{"compound": "La2ScAs6Ir3Rh3", "space_group": "No. 8", "method": "ML-r²SCAN", "elastic constant C12 [GPa]": 104}